Q: What does ML-r2SCAN+rVV10 give for amorphous 74GeO₂–21.9MgO–4.2Y₂O₃ (mol%) (remark: a learned potential made the glass)?
A: The formation energy per atom is -2.1 eV atom⁻¹.

Task: estimate the ML-r2SCAN meta-GGA result for amorphous Fe₅₇Si₃₅P₈ (remark: a learned potential made the glass).
Answer: formation energy per atom -0.1 eV atom⁻¹

Task: estimate the ML-r2SCAN+rVV10 result for amorphous Si₃₀Sr₆S₆₄ (remark: a learned potential made the glass).
Answer: formation energy per atom -0.8 eV atom⁻¹

Task: estimate the ML-r2SCAN+rVV10 result for amorphous 53La₂O₃–24Al₂O₃–15In₂O₃–8Bi₂O₃ (mol%) (remark: a learned potential made the glass).
Answer: formation energy per atom -3.2 eV atom⁻¹

Q: What does ML-r2SCAN+rVV10 give for amorphous 90Al₂O₃–10Y₂O₃ (mol%) (remark: a learned potential made the glass)?
A: The formation energy per atom is -3.3 eV atom⁻¹.

Q: What does ML-r2SCAN+rVV10 give for amorphous Al83Mg17 oxide (remark: a learned potential made the glass)?
A: The formation energy per atom is -3.2 eV atom⁻¹.

Q: What does ML-r2SCAN+rVV10 give for amorphous Si76Hf19Ge5 oxide (remark: a learned potential made the glass)?
A: The formation energy per atom is -3.0 eV atom⁻¹.

Q: What does ML-r2SCAN meta-GGA give for amorphous Ta72Si28 (remark: a learned potential made the glass)?
A: The formation energy per atom is -0.2 eV atom⁻¹.

Task: estimate the ML-r2SCAN+rVV10 result for amorphous Ge₂₇Sn₁₆Sb₁₁Se₄₆ (remark: a learned potential made the glass).
Answer: formation energy per atom -0.2 eV atom⁻¹

Q: What does ML-r2SCAN+rVV10 give for amorphous Al35Zr28Hf18Si19 oxynitride with 77% N (remark: a learned potential made the glass)?
A: The formation energy per atom is -1.9 eV atom⁻¹.

Task: estimate the ML-r2SCAN+rVV10 result for amorphous Ge57Zr15Hf14Si14 oxide (remark: a learned potential made the glass).
Answer: formation energy per atom -2.4 eV atom⁻¹

Task: estimate the ML-r2SCAN+rVV10 result for amorphous Al49Zr42Y9 oxide (remark: a learned potential made the glass).
Answer: formation energy per atom -3.5 eV atom⁻¹

Task: estimate the ML-r2SCAN+rVV10 result for amorphous Sn51La39In10 oxide (remark: a learned potential made the glass).
Answer: formation energy per atom -2.5 eV atom⁻¹

Q: What does ML-r2SCAN+rVV10 give for amorphous Te29Se71 (remark: a learned potential made the glass)?
A: The formation energy per atom is 0.1 eV atom⁻¹.

Q: What does ML-r2SCAN+rVV10 give for amorphous Ge₃₇P₆S₅₇ (remark: a learned potential made the glass)?
A: The formation energy per atom is -0.2 eV atom⁻¹.

Q: What does ML-r2SCAN+rVV10 give for amorphous 66.7Y₂O₃–33.3ZrO₂ (mol%) (remark: a learned potential made the glass)?
A: The formation energy per atom is -3.8 eV atom⁻¹.

Task: estimate the ML-r2SCAN meta-GGA result for amorphous Fe₅₁Co₃₆Ta₁₃ (remark: a learned potential made the glass).
Answer: formation energy per atom 0.1 eV atom⁻¹

Task: estimate the ML-r2SCAN+rVV10 result for amorphous 47.6Ta₂O₅–41.3ZrO₂–11.1La₂O₃ (mol%) (remark: a learned potential made the glass).
Answer: formation energy per atom -3.3 eV atom⁻¹

Q: What does ML-r2SCAN+rVV10 give for amorphous C92H8 at 2.171 g/cm³ (remark: a learned potential made the glass)?
A: The formation energy per atom is 0.5 eV atom⁻¹.

Task: estimate the ML-r2SCAN+rVV10 result for amorphous 74ZnO–22MgO–4SnO₂ (mol%) (remark: a learned potential made the glass).
Answer: formation energy per atom -1.8 eV atom⁻¹

Q: What does ML-r2SCAN+rVV10 give for amorphous 61.5GeO₂–34.4TiO₂–4.2La₂O₃ (mol%) (remark: a learned potential made the glass)?
A: The formation energy per atom is -2.4 eV atom⁻¹.

Task: estimate the ML-r2SCAN+rVV10 result for amorphous Se19Ge6Te75 (remark: a learned potential made the glass).
Answer: formation energy per atom 0.1 eV atom⁻¹

Q: What does ML-r2SCAN+rVV10 give for amorphous 49.1ZnO–36.6SiO₂–14.3Ga₂O₃ (mol%) (remark: a learned potential made the glass)?
A: The formation energy per atom is -2.2 eV atom⁻¹.

Task: estimate the ML-r2SCAN+rVV10 result for amorphous Si₅₇P₂₁C₁₃H₉ (2.250 g/cm3) (remark: a learned potential made the glass).
Answer: formation energy per atom 0.2 eV atom⁻¹